A fitted model's guesses for known or invented materials (not first-principles results)

According to ML-RPBE, rhombohedral Sc4Pd2Zn(0001) surface (R-3m, No. 166) has a H adsorption energy (RPBE) of -0.59 eV.
At the ML model of the study of adsorption in HSE06+D4 (starting from r2SCAN+rVV10's structures) level, tetragonal W2Si(001) surface (I4/mcm, No. 140) shows a ΔE_ads of O (HSE06-D4) of -1.99 eV.
At the ML-RPBE level, hexagonal Er2CTe(10-13) surface (P63/mmc, No. 194) shows a C adsorption energy (RPBE) of 2.20 eV.
According to an ML model of the study of adsorption in HSE06 (starting from r2SCAN's structures), tetragonal Ba4As2Te(110) surface (P-4, No. 81) has a HSE06 adsorption energy of CO of -0.53 eV.
At the ML-r2SCAN meta-GGA level, orthorhombic Sc3MnPd2(012) surface (Pmmm, No. 47) shows a r2SCAN-calculated sulfur adsorption energy ΔE_S of -3.45 eV.
According to ML-RPBE, tetragonal Sr3CuN2(210) surface (I4/m, No. 87) has a N adsorption energy (RPBE) of 0.23 eV.
At the ML-RPBE level, the (010) surface of Zr2Cu3Al5 (Cmc21) shows a CO adsorption energy (RPBE) of -1.64 eV.
According to ML-RPBE, tetragonal Ga6AlSn(112) surface (P4/mmm, No. 123) has an OH adsorption energy (RPBE) of -0.28 eV.
At the ML-r2SCAN meta-GGA level, the (21-34) surface of Cr3RhS6 (R-3) shows a r2SCAN-calculated sulfur adsorption energy ΔE_S of -0.34 eV.
At the ML-RPBE level, monoclinic ScZr4N4(20-1) surface (C2/m, No. 12) shows a N adsorption energy (RPBE) of -2.71 eV.
At the ML-RPBE level, tetragonal Al3CuTeO9(101) surface (P-4m2, No. 115) shows an OH adsorption energy (RPBE) of 0.99 eV.
According to an ML model of the study of adsorption in HSE06+D4 (starting from r2SCAN's structures), orthorhombic CaTiO3(010) surface (Amm2, No. 38) has a ΔE_ads(OH) at the HSE06-D4 level of 1.05 eV.
According to an ML model of the study of adsorption in HSE06+D4 (starting from r2SCAN's structures), the (0001) surface of ZrVC2 (P-3) has a ΔE_ads of O (HSE06-D4) of -1.95 eV.
At the ML-RPBE level, hexagonal BaPt2Ti(11-20) surface (P63/mmc, No. 194) shows a CO adsorption energy (RPBE) of -1.50 eV.
At the ML model of the study of adsorption in HSE06+D4 (starting from r2SCAN+rVV10's structures) level, orthorhombic FeNiGa6(001) surface (Cmmm, No. 65) shows a ΔE_ads of O (HSE06-D4) of -0.13 eV.
At the ML-RPBE level, rhombohedral Li3Y7Ge2S8(11-20) surface (R3m, No. 160) shows a H adsorption energy (RPBE) of -0.12 eV.
According to ML-RPBE, triclinic La3Sc3Ga2Se9S3(010) surface (P-1, No. 2) has a CO adsorption energy (RPBE) of -0.30 eV.
At the ML-RPBE level, trigonal AuAgBi2(10-10) surface (P-3m1, No. 164) shows a CO adsorption energy (RPBE) of -0.11 eV.
According to ML-RPBE, triclinic Ba17Se24(1-10) surface (P1, No. 1) has a N adsorption energy (RPBE) of 1.51 eV.
At the ML-r2SCAN meta-GGA level, the (213) surface of CaAg2AlS4 (I-42m) shows an OH adsorption energy using the regularized-restored SCAN (r²SCAN) functional of -0.35 eV.
According to ML-r2SCAN meta-GGA, the (20-1) surface of SrPt3Bi2 (C2/m) has a r2SCAN-calculated oxygen adsorption energy ΔE_O of 0.35 eV.
At the ML-RPBE level, the (010) surface of YGa2 (Cmmm) shows an OH adsorption energy (RPBE) of -1.18 eV.
At the ML model of the study of adsorption in HSE06 (starting from r2SCAN+rVV10's structures) level, monoclinic InSb2S3(10-1) surface (C2/m, No. 12) shows a HSE06 adsorption energy of O of 1.15 eV.
According to ML-r2SCAN meta-GGA, orthorhombic Th3BiN(130) surface (Cmcm, No. 63) has a r2SCAN-calculated sulfur adsorption energy ΔE_S of -3.55 eV.
According to an ML model of the study of adsorption in HSE06 (starting from r2SCAN's structures), the (10-12) surface of In4W6N9 (P-6m2) has a HSE06 adsorption energy of F of -1.60 eV.
At the ML-RPBE level, trigonal CsPt9Ag6S2(0001) surface (P-3, No. 147) shows a H adsorption energy (RPBE) of -0.11 eV.
At the ML model of the study of adsorption in HSE06 (starting from r2SCAN's structures) level, monoclinic Pt8PLa7(001) surface (Cm, No. 8) shows a HSE06 adsorption energy of H of -0.59 eV.
At the ML model of the study of adsorption in HSE06 (starting from r2SCAN's structures) level, the (116) surface of Cs2NiBr4 (I4/mmm) shows a HSE06 adsorption energy of O of 2.98 eV.
According to ML-r2SCAN meta-GGA, cubic PtAu3Ga8(111) surface (Pm-3m, No. 221) has a r2SCAN-calculated hydrogen adsorption energy ΔE_H of 0.03 eV.
At the ML-BEEF-vdW, on RPBE's structures level, tetragonal Ba2NiWO6(100) surface (I4/m, No. 87) shows an energy of adsorption Ead of hydrogen at the BEEF-vdW level of -0.05 eV.
At the ML model of the study of adsorption in HSE06+D4 (starting from r2SCAN's structures) level, triclinic LiAcW2O8(-212) surface (P-1, No. 2) shows a ΔE_ads of F (HSE06-D4) of 1.53 eV.
At the ML model of the study of adsorption in HSE06 (starting from r2SCAN's structures) level, the (112) surface of Nb5Ga3 (I4/mcm) shows a HSE06 adsorption energy of H of -1.32 eV.